These calculated values have been blurred a little, so none is exact

Task: estimate the approximate HSE06 result for the Sc_Zr-Si_Zr complex in monoclinic ZrO2 (remark: some electrons of Sc_Zr–Si_Zr(-2) may be the host's own).
Answer: fixed-charge binding energy for Sc_Zr(-1) + Si_Zr(-1) → Sc_Zr–Si_Zr(-2) 0.16 eV

Task: estimate the approximate HSE06 result for the Mg_Hf-Sc_Hf pair in monoclinic HfO2.
Answer: defect-pair binding energy for Mg_Hf(0) + Sc_Hf(-1) → Mg_Hf–Sc_Hf(-1) 0.41 eV

Q: What does approximate HSE06 give for N on O's site next to Si on Al's site in α-Al2O3 (R-3c)?
A: The binding energy (positive if they attract) (between neutral defects) is 5.73 eV.

Task: estimate the approximate HSE06 result for a nearest-neighbor pair of Hf at a Si site and C replacing a Si atom in alpha-quartz SiO2 (P3221) (remark: C_Si–Hf_Si can rearrange into a lower defect).
Answer: binding energy of the complex formed via C_Si(0) + Hf_Si(0) → C_Si–Hf_Si(0) 0.54 eV

Task: estimate the approximate HSE06 result for an interstitial C atom directly beside the Ge_Si substitutional defect in diamond cubic Si (Fd-3m).
Answer: pair binding energy at total charge -1 0.34 eV

Q: What does approximate DFT-HSE06 give for vanadium (V, which isn't a vacancy) on Si's site next to interstitial H in 4H-SiC (P63mc)?
A: The E_bind (vanadium_{Si}¹⁻ + H_{i}¹⁺ → (vanadium_{Si}-H_{i})⁰, positive means attraction) is 1.66 eV.

Q: What does approximate HSE06 give for sulfur at an oxygen site beside nitrogen in place of one oxygen atom in β-Ga2O3?
A: The binding energy (positive if they attract) (N_O(+1) + S_O(0) → N_O–S_O(+1)) is 1.65 eV.